Estimates, from a fitted model

ML-estimated energy gap [electron volts]:
Cs0.15Na4SrAg0.85Se4O0.5 = 2.14
La2.8Bi0.2SbO3 (space group C2/m, monoclinic) = 0.51
Li3Ga2P3O12 (space group P2_1/c, monoclinic) = 6.48
LaRb0.15I2.85 = 3.38
In1.99Cu0.01O2.99 = 3.25
K0.9Cs0.1SmP2S7 = 2.91
Lu3GaO6 = 5.34
Zr0.97Zn0.03O2 = 5.40
Cu0.9Ag0.1ScTiS4 (space group Imma, orthorhombic) = 0.61
BaCdSiO4 = 4.46
GdZn2PO6 = 5.22
As0.25P0.75B6 = 3.34
Ca2FeAsO6 = 2.23
Cd0.92Sc0.08Se = 1.90
YBiMo2O9 = 2.88
EuB0.92Fe0.08Sb2O8 = 2.91
BeHg4SeCl8 = 3.12
K3Nb2AsS11 = 2.06
Lu0.03KIn0.97O2 = 3.82
Rb0.81Y2Cu3.19Se5 = 1.66
BaLi2Ga6SiS13 = 3.62
Sr3MgNb1.4V0.6O9 = 3.20
Cu7SiSe5Cl = 1.74
Li3BaC3Mn = 1.03
Cu0.04Pd0.96O = 0.94
InSbTe3 (space group Pnma) = 0.44
Y3AlSe6 = 2.30
AlCu0.96Ag0.04Se2 = 2.68
PrSnSF3 = 3.07
Cd3AsSe4I (space group P63mc) = 2.13
Na2Si1.92Sn0.08Hg3S8 = 2.84
EuCs4P2S8 = 2.45